Estimates for ideal, clean interfaces

With ML-r2SCAN+rVV10, we obtain for LaBi(100) [Fm$\bar{3}$m] on a MoSi$_{2}$(001) [I4/mmm] substrate a work of separation per unit area of 1.68 J/m^2.

With ML-r2SCAN+rVV10, we obtain for Dy$_{2}$O$_{3}$(110) [Ia$\bar{3}$] on a CuBS$_{2}$(101) [I$\bar{4}$2d] substrate a work of separation per unit area of 1.3 J/m^2.

Calculations on Cr$_{5}$B$_{3}$(001) [I4/mcm] on a Mo$_{3}$Si(100) [Pm$\bar{3}$n] substrate with ML-r2SCAN+rVV10 yield a work of separation per unit area of 5.42 J/m^2.

With ML-r2SCAN+rVV10, we obtain for BaGeF$_{6}$(01$\bar{1}$2) [R$\bar{3}$m] on a Sr$_{3}$SiO(010) [Pnma] substrate a work of separation per unit area of 1.43 J/m^2.

Calculations on WTe$_{2}$(001) [Pmn2$_{1}$] on a Pd(110) [Fm$\bar{3}$m] substrate with ML-r2SCAN+rVV10 yield a work of separation per unit area of 1.62 J/m^2.

With ML-r2SCAN+rVV10, we obtain for Co(0001) on Cu2O(111) (cuprite structure) (remark: this method failed a lab check: a work of adhesion's change between two substrates) an interface separation energy of 2.32 J/m^2.

Calculations on P63/mmc Mg(0001) on I41md NbAs(101) with ML-r2SCAN+rVV10 yield a work of separation per unit area of 1.81 J/m^2.

Calculations on IrSi(101) [Pnma] on a PbTe(100) [Fm$\bar{3}$m] substrate with ML-r2SCAN+rVV10 (remark: this method failed a lab check: work of separation) yield a work of separation per unit area of 1.12 J/m^2.

With ML-r2SCAN+rVV10, we obtain for Pbca HfO2(010) on Fm-3m Cs2ZrCl6(100) a work of separation per unit area of 0.31 J/m^2.

Calculations on P6/mmm ZrB2(0001) on P63/mmc Nb2AlC(0001) with ML-r2SCAN+rVV10 yield a work of separation per unit area of 8.35 J/m^2.

Calculations on P21/c TaON(100) on Fm-3m MnO(100) with ML-r2SCAN+rVV10 yield a work of separation per unit area of 0.99 J/m^2.

Calculations on TmAu(100) [Pm$\bar{3}$m] on a La$_{3}$TaO$_{7}$(100) [Cmcm] substrate with ML-r2SCAN+rVV10 (remark: this method failed a lab check: work of separation) yield a work of separation per unit area of 1.39 J/m^2.

With ML-r2SCAN+rVV10, we obtain for Fm-3m Pd(110) on Fd-3m ZrMo2(110) a work of separation per unit area of 5.44 J/m^2.

Calculations on SnS(100) [Pnma] on a B$_{6}$O(10$\bar{1}$1) [R$\bar{3}$m] substrate with ML-r2SCAN+rVV10 yield a work of separation per unit area of 1.65 J/m^2.

Calculations on P42/mnm CoGa3(001) on Fm-3m PbS(100) with ML-r2SCAN+rVV10 (remark: this method failed a lab check: work of separation) yield a work of separation per unit area of 1.28 J/m^2.

With ML-r2SCAN+rVV10, we obtain for W(111) [Pm$\bar{3}$n] on a Ti$_{2}$N(110) [P4$_{2}$/mnm] substrate a work of separation per unit area of 5.36 J/m^2.